However they are worded, all statements below give machine-learned estimates of the named method's results, not calculations or measurements. Some random noise has been added.

The value we adopt for the surrogate HSE06 overall cluster binding energy (all species neutral, positive when more stable than the fully separated parts) of a cluster of two S and one Se substituted next to a vacancy in Si (Fd-3m) is 8.2 eV.
The surrogate HSE06 prediction for the interstitial detachment energy (cost of moving the added interstitial far from the cluster, all species neutral) of the defect in silicon made by adding the Pt_i defect to a monovacancy with one In substituted in its first shell is about 3.83 eV.
For the Bi2Ge2V complex in silicon, the total binding energy (fully separated minus clustered, neutral charge states throughout) expected from surrogate HSE06 is 4.5 eV.
With surrogate HSE06, the defect-pair binding energy for the nearest-neighbour pair of Pd substituting for Si and a single Zn interstitial in SiGe (remark: all defects neutral) is about 2.3 eV.
Within surrogate HSE06, the attachment energy (one extra neutral interstitial joining a neutral cluster, positive if bound) for a vacancy whose nearest neighbours include four P in Ge after capturing a single S interstitial comes to about 1.8 eV.
Checked the surrogate HSE06 pairwise binding energy for P on a host lattice site directly beside the Mo_Ge substitutional defect in Ge (Fd-3m) (remark: all defects neutral) and got about 1.7 eV.
Evaluating the total association energy (energy released when the vacancy and all dopants come together, all species neutral) for a single GaAs2V defect in Si with surrogate HSE06 gives 4.8 eV.
Modelling a single Hf atom replacing Si with Pd substituting for Si as its nearest neighbour in SiGe (F-43m) (remark: all defects neutral) with surrogate HSE06, one finds that the defect-pair binding energy is 0.9 eV.
Note that the surrogate HSE06 incremental interstitial binding energy for the Ti_i defect bound to a vacancy whose nearest neighbours include four N in germanium (remark: all defects neutral) is 2.4 eV.
What does surrogate HSE06 give for the neutral-pair binding energy (positive when the pair is more stable than its separate neutral parts) of Sr on the Si sublattice next to Ni occupying one Ge site in SiGe? 1.89 eV.
Based on surrogate HSE06, the pair binding strength (energy by which the neutral pair lies below its separate neutral constituents) for the 1NN complex of a substitutional Cl atom with the Cd-on-Si substitution in Si (Fd-3m) is estimated at 2.5 eV.
For the Nb interstitial bound to a dopant-vacancy complex of composition Zn4V in silicon, the interstitial binding energy (relative to the existing neutral cluster and a distant neutral interstitial, positive if bound) at the surrogate HSE06 level of theory is 2.2 eV.
Surrogate HSE06 puts the pair binding energy (neutral charge states, negative if unbound) for a defect pair in SiGe with the C_Si substitutional defect next to N at an interstitial site at about -0.02 eV.
The surrogate HSE06 value of the pair dissociation energy (energy needed to split the neutral pair into isolated neutral defects) for an interstitial Ta atom with the Pd_i defect as its nearest neighbour in SiGe (F-43m) is 1.13 eV.
Within the surrogate HSE06 approximation, the total vacancy-dopant binding energy for a complex of one vacancy and two As and one Se on adjoining lattice sites in Si (remark: all defects neutral) takes the value 6.2 eV.
